ML-r2SCAN meta-GGA gives Pd3 Ru6 Sr1 Y19 (R3) an interband ε2 (2 eV) of 19.
ML-r2SCAN meta-GGA predicts that Pd1 Y1 Zn2 (Cmcm) has an interband ε2 (2 eV) of 15.
ML-r2SCAN meta-GGA gives Ga4 O1 (I4/mmm) an interband ε2 (2 eV) of 28.
ML-r2SCAN meta-GGA gives V4GaPN2 (P-6m2) an interband ε2 (2 eV) of 22.
ML-r2SCAN meta-GGA gives Al2 Ca1 Pt1 Si1 (Cmcm) an interband ε2 (2 eV) of 18.
ML-r2SCAN meta-GGA gives Ru5 Si4 Zn4 (I4/m) an interband ε2 (2 eV) of 16.
ML-r2SCAN meta-GGA gives Rh1 Sr1 V1 (Imma) an interband ε2 (2 eV) of 21.
ML-r2SCAN meta-GGA gives Cu2 La1 Si3 Ta1 Ti2 (P6/mmm) an interband ε2 (2 eV) of 20.